Values estimated by a neural network for known or invented materials (not first-principles results):

monoclinic Sr3Ga2N4 (C2/c, No. 15)
functional: ML-hybrid DFT (HSE06)
estimated E_gap: 2.72 eV